Estimates for ideal, clean interfaces

crystal; functional; remark; W_sep [J m-2]
tetragonal ZnCN2 (110)/antifluorite Na2Te (111); ML-predicted r2SCAN+rVV10; -; 0.4
rock-salt HoS (100)/fcc Co (100); ML-predicted r2SCAN+rVV10; -; 2.11
L21 Co2MnAl (100)/tetragonal Ca4Sb2O (001); ML-predicted r2SCAN+rVV10; this method failed a lab check: work of separation; 1.47
bcc Mo (111)/hexagonal ZnS (0001)A; ML-predicted r2SCAN+rVV10; this method failed a lab check: work of separation; 2.24
hexagonal Hf (0001)/InSe (0001) [P63/mmc]; ML-predicted r2SCAN+rVV10; this method failed a lab check: work of separation; 1.84
Si-terminated RuSi (111) (caesium chloride structure) covered by Mg (0001); ML-predicted r2SCAN+rVV10; this method has passed no lab check, and failed one on pairs that react; 2.09
hexagonal VB2 (10-12)/defect chalcopyrite ZnAl2Te4 (100); ML-predicted r2SCAN+rVV10; this method failed a lab check: work of separation; 1.44
Pnma Ir2Si(001) on P42/mnm IrO2(100); ML-predicted r2SCAN+rVV10; -; 2.87
CdF2 (110) (fluorite structure) covered by Nb (110); ML-predicted r2SCAN+rVV10; this method failed a lab check: a work of adhesion's change between two substrates; 2.52
CsCl-type HoHg (100)/orthorhombic NbB (111); ML-predicted r2SCAN+rVV10; -; 3.44
fcc Rh (100)/tetragonal InBi (001); ML-predicted r2SCAN+rVV10; -; 2.85
P212121 BaSiO3(001) on I-42d CuBS2(101); ML-predicted r2SCAN+rVV10; -; 0.89
rhombohedral Ca2Pt3O8 (0001)/hexagonal CrSi2 (10-10); ML-predicted r2SCAN+rVV10; -; 2.45
β-W (100)/CsCl-type TmTl (100); ML-predicted r2SCAN+rVV10; -; 3.83
monoclinic Pt6Si5 (001)/hexagonal C (0001); ML-predicted r2SCAN+rVV10; -; 0.45
OsO2 (101) (rutile structure) covered by Rh (001); ML-predicted r2SCAN+rVV10; this method has passed no lab check, and failed one on pairs that react; 3.13